Estimates, from a fitted model

For each compound: ML-estimated lattice contribution to the thermal conductivity [W/m·K]; ML-estimated formation enthalpy [eV/atom]; ML-estimated Young's modulus [GPa]
Pr$_2$Cd$_3$Ag$_9$As$_7$ (praseodymium cadmium silver arsenide), 0.77 -0.35 74
GaIO, 3.1 -1.47 42
chalcopyrite MgSiSb$_2$, 8 -0.15 57
EuKAs (P63/mmc), 1.2 -1.03 41
In$_{2.5}$Fe$_5$P$_{0.5}$ (indium iron phosphide), 2.0 -0.02 130
V$_2$NiS$_5$ (vanadium nickel sulfide), 4.3 -0.86 90
Ba$_2$Li$_{11}$Sb$_2$As$_3$, 1.8 -0.87 64
Sr$_{0.5}$Zn$_{0.5}$AgSb (strontium zinc silver antimonide), 0.9 -0.44 56
Sr3Cd2As6, 0.9 -0.79 68
YbZn2Bi2 (P-3m1), 2.1 -0.41 49
YSb$_2$Co$_2$Ta (Pmn2$_1$), 5.3 -0.65 190
Ag$_3$GeP$_7$, 1.7 -0.09 90
Sn$_{0.995}$Rh$_{0.005}$As$_2$ (tin rhodium arsenide), 2.9 -0.09 72
SrBaAs$_2$ (strontium barium arsenide), 1.5 -1.20 53
CuIn0.3Al0.7Te2, 4.0 -0.42 58
InPt$_2$Pb$_4$ intermetallic (Pnma), 0.9 -0.26 69
KNi$_2$P$_2$ (potassium nickel phosphide), 5.1 -0.58 67
ZrTeSe, 3.0 -1.26 52
Rb$_3$Ag$_8$S$_6$ (rubidium silver sulfide), 0.51 -0.50 36
TaSB, 38 -0.99 160
RbP$_2$WO$_8$, 2.3 -2.39 60
EuPd2Si0.5Ge1.5, 3.2 -0.79 100
BeMgGe2As4, 14 -0.24 90
Yb$_{0.05}$Ca$_{0.95}$Pd$_2$Al$_3$ intermetallic, 3.7 -0.77 140